# Approximate values from a learned model for materials that may not exist

ML-r2SCAN+U gives NH4RhMo2O8 (#62) a maximum local magnetic moment of 0.74 μ_B. ML-r2SCAN+rVV10 predicts that Rh6PtPd2K6Se18 (#12) has an electron m* (∥ c) of 0.75 m_e.